Estimated by a model fitted to DFT

{"formula": "hexagonal Zn(0001) deposited on zinc-blende AlSb(100)", "xc": "surrogate r2SCAN+rVV10", "remark": "this method failed a lab check: work of separation", "separation work [J m-2]": 1.04}
{"formula": "Fm-3m ZrC(100) on R-3m KErTe2(10-14)", "xc": "surrogate r2SCAN+rVV10", "remark": "this method failed a lab check: work of separation", "separation work [J m-2]": 0.69}
{"formula": "cubic SrS(100) deposited on 2H-AgAlO2(10-10)", "xc": "surrogate r2SCAN+rVV10", "separation work [J m-2]": 0.56}
{"formula": "tetragonal Zr3Te(100) deposited on tetragonal AgAuF4(100)", "xc": "surrogate r2SCAN+rVV10", "remark": "this method failed a lab check: work of separation", "separation work [J m-2]": 5.83}
{"formula": "orthorhombic PtGe2(110) deposited on orthorhombic TiGe2(111)", "xc": "surrogate r2SCAN+rVV10", "separation work [J m-2]": 1.65}
{"formula": "Ir(001) on top of Al2SiO5(001)", "xc": "surrogate r2SCAN+rVV10", "remark": "this method failed a lab check: a work of adhesion's change between two substrates", "ideal work of separation (W_sep) [J m-2]": 1.28}
{"formula": "cubic ZrC(100) deposited on hexagonal Sc5Si3(10-10)", "xc": "surrogate r2SCAN+rVV10", "separation work [J m-2]": 2.26}
{"formula": "fcc Cu(111) deposited on orthorhombic SrSn(010)", "xc": "surrogate r2SCAN+rVV10", "separation work [J m-2]": 1.46}
{"formula": "cubic TiIr3(110) deposited on tetragonal Ti2N(210)", "xc": "surrogate r2SCAN+rVV10", "separation work [J m-2]": 4.96}
{"formula": "rhombohedral Bi2Se3(0001) deposited on cubic Rb2TeCl6(111)", "xc": "surrogate r2SCAN+rVV10", "separation work [J m-2]": 0.22}
{"formula": "orthorhombic HfSi2(010) deposited on C15 ZrW2(110)", "xc": "surrogate r2SCAN+rVV10", "separation work [J m-2]": 4.64}
{"formula": "Cmcm SrSn(010) on Cmcm Zr3AlN(010)", "xc": "surrogate r2SCAN+rVV10", "separation work [J m-2]": 1.71}
{"formula": "Fd-3m ScNi2(111) on P63/mmc Hf3Al3C5(0001)", "xc": "surrogate r2SCAN+rVV10", "separation work [J m-2]": 3.72}
{"formula": "P42/mnm IrO2(100) on Pm-3m YPd3(100)", "xc": "surrogate r2SCAN+rVV10", "separation work [J m-2]": 3.38}
{"formula": "orthorhombic Sr3Sn2O7(100) deposited on monoclinic Ba2ZnO3(001)", "xc": "surrogate r2SCAN+rVV10", "separation work [J m-2]": 0.81}
{"formula": "Cmcm Zr3AlN(001) on I4/mcm TiSb2(101)", "xc": "surrogate r2SCAN+rVV10", "separation work [J m-2]": 2.33}
{"formula": "β′-NbRu(101) deposited on orthorhombic BaCeO3(001)", "xc": "surrogate r2SCAN+rVV10", "remark": "this method failed a lab check: work of separation", "separation work [J m-2]": 2.27}
{"formula": "Fm-3m HfB12(100) on Fm-3m Cu(111)", "xc": "surrogate r2SCAN+rVV10", "separation work [J m-2]": 3.35}
{"formula": "Pa-3 PdAs2(100) on Fm-3m Al(100)", "xc": "surrogate r2SCAN+rVV10", "separation work [J m-2]": 1.7}
{"formula": "Im-3m Cs(110) on Cmcm AgCuS(100)", "xc": "surrogate r2SCAN+rVV10", "remark": "this method failed a lab check: work of separation", "separation work [J m-2]": 1.15}
{"formula": "B2 VTc(100) deposited on cubic Ni3Ge(111)", "xc": "surrogate r2SCAN+rVV10", "separation work [J m-2]": 4.44}
{"formula": "cubic LaSb(100) deposited on hexagonal MoC(10-10)", "xc": "surrogate r2SCAN+rVV10", "separation work [J m-2]": 1.81}
{"formula": "Cmcm SnSe(010) on I4/mmm Na2HgO2(001)", "xc": "surrogate r2SCAN+rVV10", "separation work [J m-2]": 0.33}
{"formula": "tetragonal NbP(103) deposited on rhombohedral Ni3C(10-14)", "xc": "surrogate r2SCAN+rVV10", "separation work [J m-2]": 3.87}
{"formula": "Ba(110) on top of PbWO4(001)", "xc": "surrogate r2SCAN+rVV10", "remark": "this method failed a lab check: a work of adhesion's change between two substrates", "ideal work of separation (W_sep) [J m-2]": 1.26}
{"formula": "fcc Pt(111) deposited on orthorhombic RuGa2(001)", "xc": "surrogate r2SCAN+rVV10", "remark": "this method failed a lab check: work of separation", "separation work [J m-2]": 4.25}
{"formula": "fcc Rh(100) deposited on cubic SiGe(110)", "xc": "surrogate r2SCAN+rVV10", "remark": "this method failed a lab check: work of separation", "separation work [J m-2]": 4.88}
{"formula": "Pnma PtSi(011) on I4/mmm Ca2ZnN2(001)", "xc": "surrogate r2SCAN+rVV10", "remark": "this method failed a lab check: work of separation", "separation work [J m-2]": 2.08}
{"formula": "body-centered tetragonal In(101) deposited on tetragonal Nb5Te4(110)", "xc": "surrogate r2SCAN+rVV10", "separation work [J m-2]": 0.76}
{"formula": "orthorhombic ZrSi(001) deposited on rhombohedral RbLaO2(0001)", "xc": "surrogate r2SCAN+rVV10", "remark": "this method failed a lab check: work of separation", "separation work [J m-2]": 0.26}
{"formula": "Pm-3m KMgH3(110) on P-3m1 Ba3MgNb2O9(11-20)", "xc": "surrogate r2SCAN+rVV10", "separation work [J m-2]": 1.46}
{"formula": "trigonal Ti2O(01-11) deposited on hexagonal Ti2AlC(0001)", "xc": "surrogate r2SCAN+rVV10", "separation work [J m-2]": 3.74}